GaAs/In0.125Al0.6875Ga0.1875As0.75Sb0.25 on InAs0.625P0.375(110) | ML-HSE06 + SOC (remark: this method failed a lab check) | E$_c$(In$_{0.125}$Al$_{0.6875}$Ga$_{0.1875}$As$_{0.75}$Sb$_{0.25}$) - E$_c$(GaAs): 0.80 eV
junction between CdSe and AlSb$_{0.6875}$As$_{0.3125}$, (001) orientation, at the in-plane lattice constant of GaSb | ML-HSE06 + SOC (remark: this method failed a lab check) | E$_c$(AlAs$_{0.3125}$Sb$_{0.6875}$) - E$_c$(CdSe): 1.06 eV
GaSb/In0.25Ga0.75Sb on In0.875Al0.125As(001) | ML-HSE06 + SOC (remark: this method failed a lab check) | E$_c$(In$_{0.25}$Ga$_{0.75}$Sb) - E$_c$(GaSb): -0.13 eV
junction between Ga$_{0.3125}$In$_{0.6875}$As and In$_{0.1875}$Al$_{0.125}$Ga$_{0.6875}$As, (001) orientation, at the in-plane lattice constant of GaAs | ML-HSE06 + SOC (remark: this method failed a lab check) | E$_c$(In$_{0.1875}$Al$_{0.125}$Ga$_{0.6875}$As) - E$_c$(In$_{0.6875}$Ga$_{0.3125}$As): 0.45 eV
junction between Al$_{0.375}$In$_{0.625}$P and GaSb, (001) orientation, at the in-plane lattice constant of In$_{0.625}$Al$_{0.375}$P | ML-HSE06 + SOC (remark: this method failed a lab check) | E$_c$(GaSb) - E$_c$(In$_{0.625}$Al$_{0.375}$P): -0.07 eV
junction between In$_{0.5}$Ga$_{0.5}$As$_{0.1875}$P$_{0.8125}$ and Mg$_{0.375}$Hg$_{0.625}$Se, (001) orientation, at the in-plane lattice constant of InP | ML-HSE06 + SOC (remark: this method failed a lab check) | E$_c$(Hg$_{0.625}$Mg$_{0.375}$Se) - E$_c$(In$_{0.5}$Ga$_{0.5}$As$_{0.1875}$P$_{0.8125}$): -0.70 eV
Al0.5625Ga0.4375As0.375Sb0.625/CdS0.6875Te0.3125 on InP(110) | ML-HSE06 + SOC (remark: this method failed a lab check) | E$_c$(CdS$_{0.6875}$Te$_{0.3125}$) - E$_c$(Al$_{0.5625}$Ga$_{0.4375}$As$_{0.375}$Sb$_{0.625}$): -0.90 eV
AlAs0.6875Sb0.3125/Ge on AlAs(001) | ML-HSE06 + SOC (remark: this method failed a lab check) | E$_c$(Ge) - E$_c$(AlAs$_{0.6875}$Sb$_{0.3125}$): 0.04 eV
junction between Ga$_{0.75}$In$_{0.25}$P and Ga$_{0.5}$In$_{0.5}$P, (001) orientation, at the in-plane lattice constant of InP | ML-HSE06 + SOC (remark: this method failed a lab check) | E$_c$(In$_{0.5}$Ga$_{0.5}$P) - E$_c$(In$_{0.25}$Ga$_{0.75}$P): -0.01 eV
junction between Zn$_{0.3125}$Cd$_{0.25}$Mg$_{0.4375}$S and Al$_{0.25}$Ga$_{0.75}$As$_{0.75}$Sb$_{0.25}$, (110) orientation, at the in-plane lattice constant of Ge | ML-HSE06 + SOC (remark: this method failed a lab check) | E$_c$(Al$_{0.25}$Ga$_{0.75}$As$_{0.75}$Sb$_{0.25}$) - E$_c$(Zn$_{0.3125}$Cd$_{0.25}$Mg$_{0.4375}$S): 0.19 eV
junction between Ga$_{0.75}$In$_{0.25}$As and In$_{0.125}$Al$_{0.875}$As$_{0.375}$P$_{0.625}$, (001) orientation, at the in-plane lattice constant of Al$_{0.6875}$Ga$_{0.3125}$P | ML-HSE06 + SOC (remark: this method failed a lab check) | E$_c$(In$_{0.125}$Al$_{0.875}$As$_{0.375}$P$_{0.625}$) - E$_c$(In$_{0.25}$Ga$_{0.75}$As): -0.13 eV
CdS0.4375Se0.5625/In0.25Ga0.75Sb on In0.1875Ga0.8125Sb(001) | ML-HSE06 + SOC (remark: this method failed a lab check) | E$_c$(In$_{0.25}$Ga$_{0.75}$Sb) - E$_c$(CdS$_{0.4375}$Se$_{0.5625}$): 0.41 eV
junction between Ga$_{0.6875}$In$_{0.3125}$As and Al$_{0.5625}$In$_{0.4375}$As, (001) orientation, at the in-plane lattice constant of GaAs | ML-HSE06 + SOC (remark: this method failed a lab check) | E$_c$(In$_{0.4375}$Al$_{0.5625}$As) - E$_c$(In$_{0.3125}$Ga$_{0.6875}$As): 0.49 eV
junction between Cd$_{0.625}$Mg$_{0.375}$S$_{0.8125}$Te$_{0.1875}$ and In$_{0.3125}$Ga$_{0.6875}$As$_{0.25}$Sb$_{0.75}$, (001) orientation, at the in-plane lattice constant of GaSb | ML-HSE06 + SOC (remark: this method failed a lab check) | E$_c$(In$_{0.3125}$Ga$_{0.6875}$As$_{0.25}$Sb$_{0.75}$) - E$_c$(Cd$_{0.625}$Mg$_{0.375}$S$_{0.8125}$Te$_{0.1875}$): -0.15 eV
AlAs0.25Sb0.75/In0.6875Al0.3125As on InP(001) | ML-HSE06 + SOC (remark: this method failed a lab check) | E$_c$(In$_{0.6875}$Al$_{0.3125}$As) - E$_c$(AlAs$_{0.25}$Sb$_{0.75}$): -0.65 eV
junction between In$_{0.375}$Al$_{0.625}$As$_{0.375}$Sb$_{0.625}$ and Al$_{0.875}$In$_{0.125}$Sb, (001) orientation, at the in-plane lattice constant of GaSb | ML-HSE06 + SOC (remark: this method failed a lab check) | E$_c$(In$_{0.125}$Al$_{0.875}$Sb) - E$_c$(In$_{0.375}$Al$_{0.625}$As$_{0.375}$Sb$_{0.625}$): 0.28 eV
Al0.1875Ga0.8125As/Al0.3125Ga0.6875As0.625P0.375 on InP(001) | ML-HSE06 + SOC (remark: this method failed a lab check) | E$_c$(Al$_{0.3125}$Ga$_{0.6875}$As$_{0.625}$P$_{0.375}$) - E$_c$(Al$_{0.1875}$Ga$_{0.8125}$As): 0.24 eV
junction between In$_{0.8125}$Al$_{0.1875}$As$_{0.5}$P$_{0.5}$ and MgTe$_{0.1875}$Se$_{0.8125}$, (001) orientation, at the in-plane lattice constant of CdS | ML-HSE06 + SOC (remark: this method failed a lab check) | E$_c$(MgSe$_{0.8125}$Te$_{0.1875}$) - E$_c$(In$_{0.8125}$Al$_{0.1875}$As$_{0.5}$P$_{0.5}$): 0.70 eV
junction between Ga$_{0.125}$Al$_{0.875}$As and Ga$_{0.9375}$In$_{0.0625}$As, (001) orientation, at the in-plane lattice constant of GaAs | ML-HSE06 + SOC (remark: this method failed a lab check) | E$_c$(In$_{0.0625}$Ga$_{0.9375}$As) - E$_c$(Al$_{0.875}$Ga$_{0.125}$As): -0.24 eV
junction between Ge$_{0.40625}$Si$_{0.59375}$ and Ge$_{0.9375}$Si$_{0.0625}$, (001) orientation, at the in-plane lattice constant of GaAs | ML-HSE06 + SOC (remark: this method failed a lab check) | E$_c$(Si$_{0.0625}$Ge$_{0.9375}$) - E$_c$(Si$_{0.59375}$Ge$_{0.40625}$): 0.38 eV
junction between In$_{0.125}$Ga$_{0.875}$As$_{0.125}$Sb$_{0.875}$ and In$_{0.125}$Al$_{0.625}$Ga$_{0.25}$As$_{0.375}$Sb$_{0.625}$, (001) orientation, at the in-plane lattice constant of InP | ML-HSE06 + SOC (remark: this method failed a lab check) | E$_c$(In$_{0.125}$Al$_{0.625}$Ga$_{0.25}$As$_{0.375}$Sb$_{0.625}$) - E$_c$(In$_{0.125}$Ga$_{0.875}$As$_{0.125}$Sb$_{0.875}$): 0.31 eV
junction between Ga$_{0.875}$Al$_{0.125}$As and In$_{0.125}$Al$_{0.3125}$Ga$_{0.5625}$As$_{0.8125}$P$_{0.1875}$, (110) orientation, at the in-plane lattice constant of ZnSe | ML-HSE06 + SOC (remark: this method failed a lab check) | E$_c$(In$_{0.125}$Al$_{0.3125}$Ga$_{0.5625}$As$_{0.8125}$P$_{0.1875}$) - E$_c$(Al$_{0.125}$Ga$_{0.875}$As): 0.18 eV
junction between GaAs and Al$_{0.4375}$Ga$_{0.5625}$As$_{0.9375}$Sb$_{0.0625}$, (001) orientation, at the in-plane lattice constant of GaAs | ML-HSE06 + SOC (remark: this method failed a lab check) | E$_c$(Al$_{0.4375}$Ga$_{0.5625}$As$_{0.9375}$Sb$_{0.0625}$) - E$_c$(GaAs): 0.33 eV
junction between Cd$_{0.6875}$Hg$_{0.3125}$Te and Zn$_{0.25}$Mg$_{0.75}$Se$_{0.0625}$Te$_{0.9375}$, (110) orientation, at the in-plane lattice constant of InP | ML-HSE06 + SOC (remark: this method failed a lab check) | E$_c$(Zn$_{0.25}$Mg$_{0.75}$Se$_{0.0625}$Te$_{0.9375}$) - E$_c$(Hg$_{0.3125}$Cd$_{0.6875}$Te): 0.99 eV
junction between Ga$_{0.4375}$Al$_{0.5625}$As and Zn$_{0.5}$Hg$_{0.5}$S, (001) orientation, at the in-plane lattice constant of GaAs | ML-HSE06 + SOC (remark: this method failed a lab check) | E$_c$(Hg$_{0.5}$Zn$_{0.5}$S) - E$_c$(Al$_{0.5625}$Ga$_{0.4375}$As): -1.15 eV
In0.0625Al0.9375As0.5625P0.4375/ZnSe on Hg0.1875Mg0.8125S(001) | ML-HSE06 + SOC (remark: this method failed a lab check) | E$_c$(ZnSe) - E$_c$(In$_{0.0625}$Al$_{0.9375}$As$_{0.5625}$P$_{0.4375}$): 0.01 eV
junction between AlP$_{0.3125}$As$_{0.6875}$ and In$_{0.375}$Al$_{0.625}$As$_{0.125}$P$_{0.875}$, (001) orientation, at the in-plane lattice constant of InP | ML-HSE06 + SOC (remark: this method failed a lab check) | E$_c$(In$_{0.375}$Al$_{0.625}$As$_{0.125}$P$_{0.875}$) - E$_c$(AlAs$_{0.6875}$P$_{0.3125}$): 0.11 eV
junction between AlSb$_{0.75}$P$_{0.25}$ and In$_{0.9375}$Ga$_{0.0625}$As$_{0.75}$P$_{0.25}$, (001) orientation, at the in-plane lattice constant of InAs | ML-HSE06 + SOC (remark: this method failed a lab check) | E$_c$(In$_{0.9375}$Ga$_{0.0625}$As$_{0.75}$P$_{0.25}$) - E$_c$(AlP$_{0.25}$Sb$_{0.75}$): -0.96 eV
junction between GaAs and Cd$_{0.6875}$Zn$_{0.3125}$Se, (001) orientation, at the in-plane lattice constant of Zn$_{0.5}$Cd$_{0.5}$Te | ML-HSE06 + SOC (remark: this method failed a lab check) | E$_c$(Zn$_{0.3125}$Cd$_{0.6875}$Se) - E$_c$(GaAs): 0.28 eV
GaP/Si0.78125Ge0.15625Sn0.0625 on GaAs(001) | ML-HSE06 + SOC (remark: this method failed a lab check) | E$_c$(Si$_{0.78125}$Ge$_{0.15625}$Sn$_{0.0625}$) - E$_c$(GaP): -0.34 eV
In0.75Al0.25P/Zn0.375Cd0.625S on GaAs(110) | ML-HSE06 + SOC (remark: this method failed a lab check) | E$_c$(Zn$_{0.375}$Cd$_{0.625}$S) - E$_c$(In$_{0.75}$Al$_{0.25}$P): -0.49 eV
In0.6875Ga0.3125P/In0.5Al0.375Ga0.125As on GaSb(001) | ML-HSE06 + SOC (remark: this method failed a lab check) | E$_c$(In$_{0.5}$Al$_{0.375}$Ga$_{0.125}$As) - E$_c$(In$_{0.6875}$Ga$_{0.3125}$P): 0.02 eV